Compound; Functional; Remark; Conduction band lineup (LaAlO3 measured from PbTiO3) [eV]
PbTiO3/LaAlO3 heterojunction, pseudomorphic on SrTiO3(001); an ML model of a dielectric-dependent hybrid + spin-orbit coupling; this method failed a lab check; 1.91